A fitted model's guesses for materials that may not exist.

Zn/H-terminated diamond(100) / ML-r2SCAN with HSE06 band edges (remark: this method failed a lab check) / Schottky barrier to the conduction band: 4.9 eV
WTe4O5F20 in P-1 / ML-r2SCAN / r2SCAN electronic dielectric constant: 2.3
melt-quenched amorphous 70SiO2·30HfO2 / ML-r2SCAN with HSE06's shift (remark: a learned potential made the glass; this method failed a lab check) / estimated optical band gap (Tauc): 6.3 eV
C18H28GaN14O2Se2 in P-1 / ML-r2SCAN and r2SCAN+rVV10 / ε_∞: 2.8
beta-yttrium fluorosulfide, temp. 300 K / ML-r2SCAN / lattice thermal conductivity κ_l in the absence of isotopic disorder: 6 W m-1 K-1
PbBi2Te2S2 in bilayer form / ML-r2SCAN+rVV10 (remark: this method failed a lab check) / work of adhesion: 0.29 J/m2
Gd4NS3Br3 in Cmc21, (010) surface, from the bulk band edges / ML-r2SCAN / ionization potential (IP): 6.5 eV
In0.25Al0.25Ga0.5As/GaAs0.75P0.125Sb0.125 on GaSb(001) / ML-HSE06+SOC (remark: this method failed a lab check) / valence band offset E_v(In0.25Al0.25Ga0.5As) − E_v(GaAs0.75P0.125Sb0.125): -0.3 eV
melt-quenched amorphous 72.4Ta2O5·27.6CaO / ML-r2SCAN (remark: a learned potential made the glass) / static dielectric constant ε_0: 18
K3Al(AsO4)2 in I4/mmm / ML-HSE06 / estimated band gap: 5.1 eV
La2TiIr3Si4 in P-4m2 / ML-r2SCAN / formation energy: -1.0 eV atom⁻¹
La0.6Zr0.4O1.7 in contact with GaN / ML-r2SCAN with hybrid band edges (remark: a learned potential made the glass; this method failed a lab check) / ΔE_c (La0.6Zr0.4O1.7 relative to GaN): 1.7 eV
monolayer phosphorene on NbS2 / ML-r2SCAN+rVV10 / unrelaxed work of adhesion: 0.4 J/m2
zinc (Zn) in I41/amd, isolated Ru solute atom / ML-r2SCAN / E_sol relative to the pure solute element: 0.0 eV
CaAl2(GeO3)2(OH)4·4H2O in P-1 / ML-r2SCAN+rVV10 / bulk modulus K: 67 GPa
tin (Sn) in I41/amd, isolated In solute atom / ML-r2SCAN / E_sol relative to the pure solute element: 0.2 eV